- GaBa2Ge2 (Ibam): ML-r2SCAN+rVV10 heat of formation -0.61 eV per atom
- a-ZrO2 with a crystalline Hf3TaN4 metal gate: ML-r²SCAN (remark: a learned potential made the glass) work of separation with slabs frozen at the interface geometry 1.61 J/m^2
- amorphous 95.3ZnO·4.7Al2O3: ML-r2SCAN+rVV10 (remark: a learned potential made the glass) mass density 5.24 g/cc
- Zr2ThO6 (C2/m), hydrogen at an interstitial site (H_i): ML-DD-RSH-CAM (remark: further charges may be stable) ε(0/+1) − E_v 5.26 eV